Surrogate-model predictions for known or invented materials (not calculations)

formula & functional & remark & unrelaxed work of separation [J m-2] \\
\hline
crystalline ScAlC2–a-ZrO2 interface & ML-DFT (r2SCAN) & a learned potential made the glass & 3.75 \\
MgPt–a-ZrO2 interface & ML-DFT (r2SCAN) & a learned potential made the glass & 2.23 \\
Ti3Ta–a-ZrO2 interface, with 2 interfacial O atoms per nm² & ML-DFT (r2SCAN) & a learned potential made the glass & 4.45 \\
CaMn–a-HfO2 interface & ML-DFT (r2SCAN) & a learned potential made the glass & 2.76 \\
crystalline ZrAlN2–a-ZrO2 interface & ML-DFT (r2SCAN) & a learned potential made the glass & 3.28 \\
crystalline Cr3W–a-HfSiO4 interface, with 2 interfacial O atoms per nm² & ML-DFT (r2SCAN) & a learned potential made the glass & 1.74 \\
Mg3Zn–a-Al2O3 interface & ML-DFT (r2SCAN) & a learned potential made the glass & 1.60 \\
crystalline AuTi–a-ZrO2 interface, with 7 interfacial O atoms per nm² & ML-DFT (r2SCAN) & a learned potential made the glass & 3.88 \\
CdSi3–a-HfO2 interface & ML-DFT (r2SCAN) & a learned potential made the glass & 1.57 \\
Os3Ca–a-Al2O3 interface & ML-DFT (r2SCAN) & a learned potential made the glass & 1.96 \\
crystalline Hf3NbC4–a-Al2O3 interface, with 7 interfacial O atoms per nm² & ML-DFT (r2SCAN) & a learned potential made the glass & 1.87 \\
In3Ir–a-Al2O3 interface & ML-DFT (r2SCAN) & a learned potential made the glass & 0.50 \\